Crystal	Space group	Theory	Interband ε2 (1 eV)
TiMnIr	C2/c	ML-r2SCAN	37
MnSi$_2$Ni$_4$Te$_4$	P-1, #2	ML-r2SCAN	20
Al$_{12}$Pd$_7$	P3m1, #156	ML-r2SCAN	23
Ru$_8$ScY$_3$	R3m, #160	ML-r2SCAN	63
Fe$_3$Ga$_3$Si$_2$Te$_2$Se$_2$	P2/m, #10	ML-r²SCAN+rVV10	12
Ba4SrSb3O12	Im-3m	ML-r2SCAN	0.11
SrBa$_3$Ge$_4$	P6$_3$/m, #176	ML-r²SCAN+rVV10	11
Ni$_3$W$_3$TaSc	P-6m2, #187	ML-r2SCAN	46
Al$_5$IrRh$_4$	P4/mmm, #123	ML-r2SCAN	24
InSb2IrWSe9	Cmcm	ML-r²SCAN+rVV10	6
CuPd$_5$Mg$_2$	I4/mmm, #139	ML-r2SCAN	23
lanthanum trialuminide (LaAl$_3$)	P6$_3$/mmc, #194	ML-r2SCAN	39